Estimates, from a fitted model

Near room temperature, the ML-estimated shear modulus G of Mn₂.₀₆₅₅Co₀.₃₆₄₅Fe₀.₄₇Ca₀.₁₂Al₁.₉₈Si₃O₁₂ is 99 gigapascals.
Reminder to self: ML-estimated high-frequency dielectric constant of SnZr₂S₆ = 7.8.
// Mg₂HfTiO₆: ML-estimated enthalpy of formation is -3.37 eV/atom
Recall that the ML-estimated bulk modulus K of Y5Co12Ir2 is 133 GPa.
RbTiVO₅ is known to have a room-temperature ML-estimated band gap of 2.1 eV.
What's the ML-estimated thermal conductivity of Ba₀.₉₁Cu₀.₀₉F₂? It's 1.4 W/(m K).
EuCdSiS₄ [No. 40] — ML-estimated melting temperature: 1372 kelvins
# ML-estimated thermal conductivity of Na2Sr2Ga2SbO4F9: 3.90 W m⁻¹ K⁻¹
Working with Cd2Sn0.9Ge0.1? Remember its ML-estimated Debye temperature θ_D is 201 K.
Property summary for La₃Bi₅Se₁₂: ML-estimated Knoop hardness, 1.30 GPa.
As a reference point, Cs₅SnN₃ (space group No. 14) has an ML-estimated fundamental gap of 1.18 electron volts.
Key facts about Rb₂SiI₆
• ML-estimated energy gap: 2.20 eV
Al₄MnSeS₆ is associated with an ML-estimated formation enthalpy of -1.4 eV per atom.
The ML-estimated energy gap of KAg₂As₀.₈₅P₀.₁₅O₄ (room temperature) is 1.9 electron-volts.
CaZn₂(TeO₄)₃ (No. 176) -> ML-estimated lattice parameter: 7.10 Å
It is well established that the ML-estimated electrical resistivity of Zr3.9La2.1FeBi2 is 126 μΩ cm.